Machine-learning estimates, not calculations

At the ML-DFT-HSE06 level, a silicon dopant on a beryllium site adjacent to a hydrogen interstitial in wurtzite beryllium oxide shows an association energy (neutral defects, energy released on pairing) of 3.29 eV. According to ML-DFT-HSE06, Al on Ge's site next to O on Ge's site in diamond-cubic Ge in Fd-3m has an association energy ((Al$_\text{Ge}$-O$_\text{Ge}$)$^{0}$ formed from Al$_\text{Ge}^{-}$ + O$_\text{Ge}^{+}$, energy released on pairing) of 1.42 eV. According to ML-predicted DFT-HSE06, an iron dopant on an aluminum site adjacent to a hydrogen interstitial in sapphire (alumina) has an association energy (neutral defects, energy released on pairing) of 3.04 eV. At the surrogate DFT-HSE06 level, substitutional silver adjacent to substitutional sulfur in silicon (Si) shows an association energy ((Ag$_\text{Si}$-S$_\text{Si}$)$^{+}$ formed from Ag$_\text{Si}^{0}$ + S$_\text{Si}^{+}$, energy released on pairing) of 1.94 eV. At the ML-predicted DFT-HSE06 level, a fluorine dopant on an oxygen site adjacent to a rhenium dopant on a gallium site in monoclinic gallium oxide (remark: shallow levels aren't counted) shows an E(2+/+) - E$_{VBM}$ of 3.05 eV. According to estimated DFT-HSE06, a vacancy of La next to interstitial Cu in hexagonal La2O3 in P-3m1 has an association energy (Fermi energy at mid-gap, energy released on pairing) of 1.74 eV. At the ML-DFT-HSE06 level, an iron interstitial adjacent to a potassium interstitial in rutile tin dioxide in P4$_{2}$/mnm, #136 shows an association energy ((Fe$_\text{i}$-K$_\text{i}$)$^{3+}$ formed from Fe$_\text{i}^{2+}$ + K$_\text{i}^{+}$, energy released on pairing) of -0.5 eV. According to estimated DFT-HSE06, an aluminum dopant on a gallium site adjacent to a nickel dopant on a gallium site in gallium nitride (GaN) (remark: shallow levels aren't counted) has an E(+/0) - E$_{VBM}$ of 0.11 eV. At the ML-estimated DFT-HSE06 level, In on Ti's site next to N on O's site in rutile TiO2 in P42/mnm shows an association energy ((In$_\text{Ti}$-N$_\text{O}$)$^{6+}$ formed from In$_\text{Ti}^{-}$ + N$_\text{O}^{7+}$, energy released on pairing) of 0.41 eV. According to surrogate DFT-HSE06, a titanium dopant on a zirconium site adjacent to a lithium interstitial in monoclinic zirconia has an association energy (Fermi level at the host's own trapped hole's level, energy released on pairing) of 0.22 eV. According to surrogate DFT-HSE06, substitutional beryllium adjacent to a nickel interstitial in diamond (carbon) has an association energy ((Be$_\text{C}$-Ni$_\text{i}$)$^{-}$ formed from Be$_\text{C}^{2-}$ + Ni$_\text{i}^{+}$, energy released on pairing) of 3.77 eV. At the ML-predicted DFT-HSE06 level, C migration by the vacancy mechanism in ZrSiO4 in I41/amd (zircon-type, on O's site, paired with a vacancy of O, charge -2) shows a migration barrier of 3.94 eV. At the estimated DFT-HSE06 level, a carbon dopant on a silicon site adjacent to a potassium dopant on a silicon site in alpha-quartz silica shows an association energy ((C$_\text{Si}$-K$_\text{Si}$)$^{0}$ formed from C$_\text{Si}^{0}$ + K$_\text{Si}^{0}$, energy released on pairing) of 2.16 eV. According to surrogate DFT-HSE06, a potassium dopant on a tin site adjacent to a lanthanum dopant on a tin site in romarchite (tin monoxide) has an association energy ((K$_\text{Sn}$-La$_\text{Sn}$)$^{0}$ formed from K$_\text{Sn}^{-}$ + La$_\text{Sn}^{+}$, energy released on pairing) of 0.33 eV. According to ML-estimated DFT-HSE06, hafnium diffusing interstitially in ordered zincblende InGaAs$_{2}$ in P$\bar{4}$m2, #115 (charge state +4) has a migration barrier of 1.69 eV. According to estimated DFT-HSE06, an oxygen dopant on a nitrogen site adjacent to a tellurium dopant on a nitrogen site in β-silicon nitride (remark: shallow levels aren't counted) has an E(2+/0) - E$_{VBM}$ of 3.06 eV.